Estimated by a model fitted to DFT

With ML-r²SCAN+rVV10, we obtain for Imm2 Cu2SnTe3(010) on Pm-3n V3Sn(110) a work of separation of 3.37 J/m².

Calculations on NiTe₂ (0001) (P3̄m1) on an Ag (110) (Fm3̄m) substrate with ML-r²SCAN+rVV10 yield a work of separation of 1.2 J/m².

With ML-r²SCAN+rVV10, we obtain for Pm-3m YAg(110) on Pm-3m FeNi3(111) a work of separation of 3.38 J/m².

Calculations on I4/mmm In(001) on P4/mmm TiAl(101) with ML-r²SCAN+rVV10 yield a work of separation of 2.06 J/m².

Calculations on Pd₇Se₄ (110) (P2₁2₁2) on a Zr (101̄0) (P6₃/mmc) substrate with ML-r²SCAN+rVV10 yield a work of separation of 4.21 J/m².

Calculations on ZrB₂ (0001) (P6/mmm) on an YGe (001) (Cmcm) substrate with ML-r²SCAN+rVV10 yield a work of separation of 3.04 J/m².

Calculations on I41md NbAs(103) on P4/nmm InBi(001) with ML-r²SCAN+rVV10 yield a work of separation of 0.71 J/m².

Calculations on P42/mnm RuO2(100) on R-3m Y2C(0001) with ML-r²SCAN+rVV10 yield a work of separation of 4.47 J/m².